- Sn3(SbO4)F3 [R3, rhombohedral]: ML-r²SCAN high-frequency relative permittivity 3.73
- Nb2W2C3 [C2/m, monoclinic]: ML-r2SCAN, quasi-harmonic to first order α_V/3 at 300 K (r2SCAN) 5.2 ppm/K
- PrGa2Ir3 [P6/mmm, hexagonal]: ML-r²SCAN heat of formation -0.72 eV per atom
- Ca2Nb2Te7 [C2/m], W on Nb's site, in the growth that favours it most: ML-r2SCAN with HSE06 band edges (remark: further charges may be stable) defect formation energy at mid-gap 0.75 eV